Estimated by a model fitted to DFT

Calculations on Sc on Hf's site next to Si on Hf's site in monoclinic HfO2 with ML-predicted HSE06 yield a binding energy in the neutral charge state of 0.68 eV.